Crystal	Theory	Remark	Predicted Tauc gap [eV]
Al₀.₅₉Zr₀.₂₅Si₀.₁₆O₀.₆₈₂N₀.₆₈₂ glass	ML-r²SCAN with HSE06's shift	a learned potential made the glass; this method failed a lab check	3.78
amorphous Hf50Si37Zr13 oxynitride with 16% N	ML-r²SCAN with HSE06's shift	a learned potential made the glass; this method failed a lab check	4.38
amorphous B41Al24Si24Co11 oxide	ML-r²SCAN with HSE06's shift	a learned potential made the glass; this method failed a lab check	5.21
(ZrO₂)₀.₆₆₇(Al₂O₃)₀.₁₈(Ta₂O₅)₀.₁₅₃ glass	ML-r²SCAN with HSE06's shift	a learned potential made the glass; this method failed a lab check	4.98